Surrogate-model predictions

Ru₄Si₃(001) (Pnma) with a Hf(101̄0) (P6₃/mmc) overlayer | estimated r2SCAN+rVV10 | work of separation: 4.66 J/m2
P63/mmc Mg(0001) on P-3m1 Ge2As2Te5(0001) | estimated r2SCAN+rVV10 (remark: this method failed a lab check: work of separation) | work of separation: 0.77 J/m2
MgSc₂S₄(100) (Fd3̄m) with a Bi₂TeO₆(010) (Cmce) overlayer | estimated r2SCAN+rVV10 | work of separation: 1.62 J/m2
P4/mmm NbIr(101) on Pm-3m SmRh(100) | estimated r2SCAN+rVV10 | work of separation: 4.17 J/m2
YCuO₂(101̄0) (P6₃/mmc) with a NdCd(110) (Pm3̄m) overlayer | estimated r2SCAN+rVV10 (remark: this method failed a lab check: work of separation) | work of separation: 1.38 J/m2
CaSnO₃(101̄4) (R3̄) with a LaCuOS(001) (P4/nmm) overlayer | estimated r2SCAN+rVV10 | work of separation: 1.07 J/m2
ZnSiO₃(010) (C2/c) with a Pd(111) (Fm3̄m) overlayer | estimated r2SCAN+rVV10 (remark: this method failed a lab check: work of separation) | work of separation: 0.84 J/m2
Ni(100) (Fm3̄m) with a Pm(0001) (P6₃/mmc) overlayer | estimated r2SCAN+rVV10 | work of separation: 3.8 J/m2
PtGe₂(110) (Pnnm) with a VIr₃(100) (Pm3̄m) overlayer | estimated r2SCAN+rVV10 | work of separation: 4 J/m2
InGaAs₂(112) (P4̄m2) [zincblende (110)] with a CdO(100) (Fm3̄m) overlayer | estimated r2SCAN+rVV10 | work of separation: 0.7 J/m2
Zr₃O(101̄1) (R3̄c) with a TiAl(110) (P4/mmm) overlayer | estimated r2SCAN+rVV10 | work of separation: 2.87 J/m2
Sr(001) on OsO2(110) (rutile structure) | estimated r2SCAN+rVV10 (remark: this method has passed no lab check, and failed one on pairs that react) | work of separation: 2.82 J/m2
Hf(0001) bonded to YAlO₃(001) | estimated r2SCAN+rVV10 (remark: this method failed a lab check: a work of adhesion's change between two substrates) | work of separation: 2.44 J/m2
P63/mmc Ti3AlC2(0001) on I4/mcm Fe2B(101) | estimated r2SCAN+rVV10 | work of separation: 4.9 J/m2
RbSmS₂(101̄4) (R3̄m) with a CaIn₂P₂(101̄0) (P6₃/mmc) overlayer | estimated r2SCAN+rVV10 | work of separation: 0.6 J/m2
F-43m BeSe(110) on Pnma NaMgF3(010) | estimated r2SCAN+rVV10 | work of separation: 0.58 J/m2
AgMg(110) bonded to LaB₆(111) | estimated r2SCAN+rVV10 (remark: this method has passed no lab check, and failed one on pairs that react) | work of separation: 1.54 J/m2
Fe₃Si(100) (Fm3̄m) with a CoGa(110) (Pm3̄m) overlayer | estimated r2SCAN+rVV10 | work of separation: 3.81 J/m2
Rh(110) (Fm3̄m) with a Ti₂C(111) (Fd3̄m) overlayer | estimated r2SCAN+rVV10 | work of separation: 6.11 J/m2
Fm-3m Cu(111) on F-43m GaN(100) | estimated r2SCAN+rVV10 (remark: this method failed a lab check: work of separation) | work of separation: 3.26 J/m2
FeSi(110) (P2₁3) with a PbSe(110) (Fm3̄m) overlayer | estimated r2SCAN+rVV10 | work of separation: 1.62 J/m2
MgTiO₃(011̄2) (R3̄) with a CaWO₄(001) (I4₁/a) overlayer | estimated r2SCAN+rVV10 | work of separation: 1.65 J/m2
Fe₂O₃(011̄2) (R3̄c) with a BeSe(110) (F4̄3m) overlayer | estimated r2SCAN+rVV10 | work of separation: 1.3 J/m2
RbErS₂(0001) (R3̄m) with a Co₂AlSi₂(0001) (P3̄m1) overlayer | estimated r2SCAN+rVV10 (remark: this method failed a lab check: work of separation) | work of separation: 0.39 J/m2
MnO₂(110) (P4₂/mnm) with a MgO(100) (Fm3̄m) overlayer | estimated r2SCAN+rVV10 | work of separation: 1.23 J/m2
Ir(001) bonded to V-ended V₂AlC(0001) | estimated r2SCAN+rVV10 (remark: this method has passed no lab check, and failed one on pairs that react) | work of separation: 6.6 J/m2
V₃S(101) (I4̄2m) with a SmRh(110) (Pm3̄m) overlayer | estimated r2SCAN+rVV10 | work of separation: 3.02 J/m2
HfS₃(001) (P2₁/m) with a KDyS₂(101̄4) (R3̄m) overlayer | estimated r2SCAN+rVV10 | work of separation: 0.32 J/m2
Hf₅Ge₃(101̄1) (P6₃/mcm) with an InTe(111) (Fm3̄m) overlayer | estimated r2SCAN+rVV10 | work of separation: 2.18 J/m2
YCuS₂(100) (Pnma) with a BiI₃(0001) (R3̄) overlayer | estimated r2SCAN+rVV10 | work of separation: 0.28 J/m2
Si₂N₂O(110) (Cmc2₁) with an IrF₃(011̄2) (R3̄c) overlayer | estimated r2SCAN+rVV10 | work of separation: 2.29 J/m2
Cu₃TaTe₄(110) (P4̄3m) with a HfH₂(112) (I4/mmm) overlayer | estimated r2SCAN+rVV10 (remark: this method failed a lab check: work of separation) | work of separation: 1.02 J/m2